Estimates for ideal, clean interfaces

Compound & Functional & Remark & Work of separation W$_{sep}$ [J/m^2] \\
\hline
Zr$_3$Te(100) deposited on NiB(110) & ML-r2SCAN+rVV10 & - & 3.94 \\
Hf$_5$Ge$_3$(10-10) deposited on PtSb(10-10) & ML-r2SCAN+rVV10 & - & 2.96 \\
ZrNi$_3$(0001) deposited on Ir$_2$P(111) & ML-r2SCAN+rVV10 & - & 3.85 \\
BaMoO$_4$(101) deposited on RbAgO(110) & ML-r2SCAN+rVV10 & - & 0.75 \\
Co$_2$MnGe(100) deposited on NdSe(100) & ML-r2SCAN+rVV10 & - & 2.53 \\
Cmmm BiTi8O7(010) on Immm V3B4(001) & ML-r2SCAN+rVV10 & - & 3.7 \\
TiAl(101) on ZrO2(001) (baddeleyite structure) & ML-r2SCAN+rVV10 & this method failed a lab check: a work of adhesion's change between two substrates & 2.18 \\
Ta$_2$C(10-10) deposited on hexagonal C(0001) & ML-r2SCAN+rVV10 & - & 1.87 \\
Pnma Nb2C(011) on P63mc MoN(10-10) & ML-r2SCAN+rVV10 & - & 3.36 \\
Ta(110) deposited on LaH$_2$(111) & ML-r2SCAN+rVV10 & - & 2.19 \\
TaSi$_2$(10-11) deposited on BaI$_2$(001) & ML-r2SCAN+rVV10 & this method failed a lab check: work of separation & 0.51 \\
Ca$_4$P$_2$O(001) deposited on ZnF$_2$(110) & ML-r2SCAN+rVV10 & - & 1.1 \\
monoclinic MoO$_2$(010) deposited on FeP$_2$(001) & ML-r2SCAN+rVV10 & this method failed a lab check: work of separation & 2.05 \\
Pd$_4$Se(001) deposited on HfSi(210) & ML-r2SCAN+rVV10 & - & 4.08 \\
Ru$_5$Si$_3$(110) deposited on BaSrTi$_2$O$_6$(100) [perovskite (110)] & ML-r2SCAN+rVV10 & this method failed a lab check: work of separation & 1.73 \\
Zr(0001) coating on α-MoB-type MoB(112) & ML-r2SCAN+rVV10 & this method has passed no lab check, and failed one on pairs that react & 4.38 \\